1. PbHf0.25Ti0.75O3/KTaO3 on Ba0.5Pb0.5HfO3(001): an ML model of a dielectric-dependent hybrid + SOC (remark: this method failed a lab check) Ec(KTaO3) - Ec(PbHf0.25Ti0.75O3) 0.3 eV
2. Sr0.5Pb0.5SnO3/Ba0.5Sr0.5Hf0.25Sn0.75O3 on SrTiO3(001): an ML model of a dielectric-dependent hybrid + SOC (remark: this method failed a lab check) Ec(Ba0.5Sr0.5Hf0.25Sn0.75O3) - Ec(Sr0.5Pb0.5SnO3) 0.8 eV
3. interface of LaInO3 with Sr0.5Pb0.5Hf0.75Sn0.25O3, strained to LaAl0.25Sc0.75O3 (001): an ML model of a dielectric-dependent hybrid + SOC (remark: this method failed a lab check) Ec(Sr0.5Pb0.5Hf0.75Sn0.25O3) - Ec(LaInO3) -0.4 eV
4. interface of LaScO3 with SrHfO3, strained to LSAT (001): an ML model of a dielectric-dependent hybrid + SOC (remark: this method failed a lab check) Ec(SrHfO3) - Ec(LaScO3) -0.4 eV